Machine-learning estimates for possibly hypothetical materials (not first-principles results):

RhBiS (Pmn21, No. 31)
functional: ML-r²SCAN
plasma energy: 0.85 eV

V2Ta5Mg5 (P-1, No. 2)
functional: ML-r²SCAN
plasma energy: 2.62 eV

Cu8FeGaAl (P21, No. 4)
functional: ML-r²SCAN
plasma energy: 4.02 eV

Pt2Au3 (P4/m)
functional: ML-r²SCAN
plasma energy: 5.61 eV

Zr3HfN4 (P21/m)
functional: ML-r²SCAN
r2SCAN plasma frequency: 6.78 eV

La5RhTi6 (Immm, No. 71)
functional: ML-r²SCAN
plasma energy: 2.16 eV

Sr4HfB7Ir6Pt2 (P-4m2, No. 115)
functional: ML-r²SCAN
plasma energy: 3.15 eV

GaIrWMn (P-4m2, No. 115)
functional: ML-r²SCAN
plasma energy: 3.63 eV

Ni3VP3 (Cmc21, No. 36)
functional: ML-r2SCAN+rVV10
plasma energy: 2.17 eV

TiZr2Ge3Se9S3 (C2/m, No. 12)
functional: ML-r2SCAN+rVV10
plasma energy: 0.88 eV

CuCoZr2 (P21/m, No. 11)
functional: ML-r²SCAN
plasma energy: 2.46 eV

AuNiBaP (P4/nmm, No. 129)
functional: ML-r²SCAN
plasma energy: 4.34 eV

Sn4CaSr (F-43m, No. 216)
functional: ML-r²SCAN
plasma energy: 2.32 eV

AlGa3Ti4 (R3, No. 146)
functional: ML-r²SCAN
plasma energy: 2.47 eV

Al3Ru4Mo (P4/mmm, No. 123)
functional: ML-r²SCAN
plasma energy: 4.12 eV

Pt6CeSiSb3 (P-6m2, No. 187)
functional: ML-r²SCAN
plasma energy: 3.11 eV

Zr8GaAs2Pd2 (C2/m)
functional: ML-r²SCAN
plasma energy: 2.51 eV

NiScSi (Pnma, No. 62)
functional: ML-r²SCAN
plasma energy: 3.46 eV

Ru4Co3Ta (P-6m2, No. 187)
functional: ML-r²SCAN
plasma energy: 3.58 eV

Co2Cu3 (R-3m)
functional: ML-r²SCAN
plasma energy: 6.62 eV

Fe3NiSi4 (R3)
functional: ML-r²SCAN
plasma energy: 1.36 eV

W31N48 (C2)
functional: ML-r2SCAN, from the Fermi surface
average unscreened plasma frequency: 0.98 eV

InGaPdZr (R3, No. 146)
functional: ML-r²SCAN
plasma energy: 2.33 eV

PtCa8Ge2 (C2/m, No. 12)
functional: ML-r²SCAN
plasma energy: 1.66 eV